- Zr<sub>6</sub>Mn<sub>16</sub>Si<sub>7</sub> [I-43d, no. 220]: ML-DFT-r2SCAN magnetic moment per atom 0.002 Bohr magnetons per atom
- ordered Se<sub>0.5</sub>S<sub>1.5</sub>Al [P-3m1, no. 164]: ML-DFT-r2SCAN magnetic moment per atom 0.000 Bohr magnetons per atom